Estimated by a model fitted to DFT

I4/mmm TiAl3(001) on Im-3m Fe(100) | ML-estimated r2SCAN+rVV10 | ideal work of separation: 4.31 J/m²
P63/mmc Pt2B(0001) on P6/mmm BaAg5(0001) | ML-estimated r2SCAN+rVV10 | ideal work of separation: 2.8 J/m²
tetragonal ZnSnP2(100) with an orthorhombic Y3Ge5(011) overlayer | ML-estimated r2SCAN+rVV10 (remark: this method failed a lab check: work of separation) | ideal work of separation: 1.16 J/m²
tetragonal CuInSe2(101) with a rhombohedral RbHoS2(0001) overlayer | ML-estimated r2SCAN+rVV10 | ideal work of separation: 0.24 J/m²
zinc-blende ZnTe(110) with an orthorhombic BaAg2(112) overlayer | ML-estimated r2SCAN+rVV10 (remark: this method failed a lab check: work of separation) | ideal work of separation: 0.9 J/m²
rhombohedral Ca2PI(10-14) with a B27-TiB(210) overlayer | ML-estimated r2SCAN+rVV10 (remark: this method failed a lab check: work of separation) | ideal work of separation: 1.3 J/m²
Pbam Ru5Si3(010) on Pm-3m NdCd(110) | ML-estimated r2SCAN+rVV10 | ideal work of separation: 3.6 J/m²
NaTl-type LiGa(111) with a hexagonal Nb5N6(0001) overlayer | ML-estimated r2SCAN+rVV10 | ideal work of separation: 2.7 J/m²
L12 CuAu3(111) with a cubic SrPd2(111) overlayer | ML-estimated r2SCAN+rVV10 | ideal work of separation: 2.17 J/m²
rhombohedral InF3(10-14) with a perovskite GdGaO3(100) overlayer | ML-estimated r2SCAN+rVV10 | ideal work of separation: 2.82 J/m²
P4/mmm NbIr(100) on F-43m InSb(110) | ML-estimated r2SCAN+rVV10 (remark: this method failed a lab check: work of separation) | ideal work of separation: 2.55 J/m²
orthorhombic PtGe(001) with a fcc Pb(110) overlayer | ML-estimated r2SCAN+rVV10 | ideal work of separation: 1.45 J/m²
cubic CuI(110) with a tetragonal MgSiAs2(101) overlayer | ML-estimated r2SCAN+rVV10 | ideal work of separation: 0.49 J/m²
cubic YSb(100) with a tetragonal Nb4N5(100) overlayer | ML-estimated r2SCAN+rVV10 | ideal work of separation: 1.41 J/m²
Im-3m W(100) on Pm-3m LaPb3(100) | ML-estimated r2SCAN+rVV10 | ideal work of separation: 2.8 J/m²
hexagonal BN(0001) with a chalcopyrite CuBS2(103) overlayer | ML-estimated r2SCAN+rVV10 | ideal work of separation: 0.31 J/m²